Machine-learning estimates (not calculations)

[ML-r2SCAN meta-GGA] Sr3NiPd (C2/m), (20-1) surface: E_vac − EF = 2.6 eV
[ML-HSE06 hybrid DFT] (11-1)-oriented triclinic Y3Ga3Bi2O12 surface (#1), from the bulk band edges: ionization potential (IP) = 6.1 eV
[ML-r2SCAN+rVV10] amorphous Pd69Al31 oxide (remark: a learned potential made the glass): formation energy = -1.6 eV per atom
[ML-r2SCAN meta-GGA] Rb2CaCdF6 (P4/mmm): clamped-ion permittivity ε∞ computed with the r2SCAN functional = 2.2
[ML-r2SCAN meta-GGA] glassy Si18.7Ca9B6Ti3.7O62.7 (remark: a learned potential made the glass): static relative permittivity εr = 7.1
[ML-HSE06 hybrid DFT] trigonal Ba3Fe3SbGe2O14 (#150): estimated bandgap energy = 4.0 eV
[ML-r2SCAN+U+rVV10] monoclinic Ti2GeH6Br9 (#12): effective mass of a hole (m*h) = 5 mₑ
[ML-r2SCAN with HSE06 band edges] brownmillerite Ba2In2O5, substitutional nitrogen on the oxygen site (remark: further charges may be stable): trap level Et − Ev (0/1−) = 1.2 eV
[ML-r2SCAN+rVV10] Li6BaI8 (Fm-3m): modulus of rigidity (G) = 11 GPa
[ML-r2SCAN meta-GGA] rhombohedral Ba2EuNbO6 (#148): effective mass of a hole (m*h) = 3.1 mₑ
[ML-r2SCAN meta-GGA] tetragonal CsZn4As3 (#123): B0 = 37 GPa
[an ML model of an optimally tuned hybrid with spin-orbit coupling] tetragonal Rb2GeSe3 (#96): estimated bandgap energy = 3.6 eV